rhombohedral Tl₇Pd₆(Se₂)₃(BiF₄)Se₆ [R3m, No. 160] by ML-DFT-r2SCAN => mass density 7.77 g/cm3
orthorhombic Ca₃Co₂Sn₇ [Cmmm, No. 65] by ML-DFT-r2SCAN => reflectivity for light of wavelength 633 nm 52.4 %
tetragonal BaNi₅Ga₃ [P4/mmm, No. 123] by ML-DFT-r2SCAN => optical absorption per unit volume of a small spherical particle in water between 400 and 700 nm 24.4 μm²/μm³
cubic PtO₂(110) [Fm3̄m, No. 225], from the bulk band edges by ML-DFT-r2SCAN => electron affinity (EA) 5.66 eV
hexagonal Zr₃Mo₂Ga₃ [P6₃/mcm, No. 193] by ML-DFT-r2SCAN => crystal binding energy relative to isolated atoms 5.11 eV/atom
SrMn3In2 [Cmcm] by ML-DFT-r2SCAN => reflectivity for light of wavelength 550 nm 51.0 %
triclinic K₄NaCaNi₆O₁₂ [P1, No. 1] by ML-r2SCAN+U+rVV10 shifted to the HSE06 gap => Abbe number 7.4
BaCu3B2 [P6/mmm] by ML-DFT-r2SCAN => 13 component of the elastic stiffness tensor in Voigt notation 65 GPa
monoclinic Mg₃Zr₈Sc₁₂In [C2/m, No. 12] by ML-DFT-r2SCAN => crystal binding energy relative to isolated atoms 4.27 eV/atom
tetragonal Al₁₀Ag₃Os₆Pt₂ [P4̄m2, No. 115] by ML-DFT-r2SCAN => bulk resistivity times mean free path along the axis where the product is largest 48.6 ×10⁻¹⁶ Ω m²
cubic Ti₃Hg [Pm3̄m, No. 221] by ML-DFT-r2SCAN => imaginary part of the dielectric constant at a wavelength of 633 nm 19.5
orthorhombic Li₂HfO₃ [Cmc2₁, No. 36] by ML-DFT-r2SCAN => k²_max (thickness-shear mode) 16.5 %
rhombohedral Li₅FePd₂Au₅ [R3m, No. 160] by ML-DFT-r2SCAN => minimum unscreened plasma energy over polarizations 3.79 eV
orthorhombic ScNiCu [Pnma, No. 62], neutral copper monovacancy (V_{Cu}), Cu-rich by ML-DFT-r2SCAN => E_f (unrelaxed) 1.21 eV
orthorhombic Nb₃Ge₃C [Cmcm, No. 63] by ML-DFT-r2SCAN => real part ε1 of the complex permittivity for 633 nm light 6.1
ZnS₀.₃₁₂₅Se₀.₆₈₇₅–Si₀.₅₉₃₇₅Ge₀.₄₀₆₂₅ heterointerface, pseudomorphic on Si₀.₂₈₁₂₅Ge₀.₇₁₈₇₅(001) by ML-HSE06 + spin-orbit coupling => predicted Eg(Si₀.₅₉₃₇₅Ge₀.₄₀₆₂₅) 0.88 eV
rhombohedral BaIrSi₂ [R3̄m, No. 166] by ML-DFT-r2SCAN => imaginary part of the dielectric constant at a wavelength of 633 nm 10.4
luzonite-type InGa₃N₄ by ML-DFT-r2SCAN => sub-gap reflectivity R 0.180
rhombohedral ScFe [R3̄m, No. 166] by ML-DFT-r2SCAN => ε2 at 0.75 eV excluding the intraband (Drude) term 37.2
CaP3Pb6Br2Cl3 [P3121] by ML-r2SCAN+rVV10 shifted to the HSE06 gap => birefringence at 589 nm 0.32
amorphous Te69Ge11Si10Zn10 oxide by ML-r2SCAN+rVV10 (remark: a learned potential made the glass) => cation coordination number (mean) 4.12
La3MgAg4 [P4/mmm] by ML-DFT-r2SCAN => minimum unscreened plasma energy over polarizations 3.58 eV
orthorhombic Fe₅Sb₃Ge₂ [Cmcm, No. 63] by ML-DFT-r2SCAN => FM stabilisation energy against the most favourable competing order -7 meV per magnetic atom
Ba2InScO5 [Cmc21] by ML-r2SCAN+U => shear sound velocity 2.56 km/s
BaMgVN3 [Cmcm] by ML-r2SCAN shifted to the HSE06 gap => η_max of an ideal 0.5 μm thick solar cell (direct transitions only) 18.9 %
Cr2TiNbC4 [P2/m] by ML-DFT-r2SCAN => formation energy with SOC -0.36 eV/atom
rhombohedral HfZr₂Co₃F₁₈ [R3̄, No. 148] by ML-r2SCAN+U => 11 component of the elastic stiffness tensor in Voigt notation 49 GPa
triclinic Ce₆MgMn₃GeSe₁₄ [P1̄, No. 2] by ML-r2SCAN+rVV10 => linear pressure coefficient of Eg -30 meV/GPa
Mg30CdCrO32 [P-1] by ML-r2SCAN+U => hole DOS mass mdh 11.6 m_e
Mg2Pd3Ag [P4/mmm] by ML-DFT-r2SCAN => Fermi-level density of states 0.262 per eV per atom
cubic Sr₄Rh₇Si₆ [Im3̄m, No. 229] by ML-DFT-r2SCAN => ε2 at 5 eV excluding the intraband (Drude) term 6.07
MgRhF5 [C2/c] by ML-DFT-HSE06 => predicted lowest direct bandgap 3.42 eV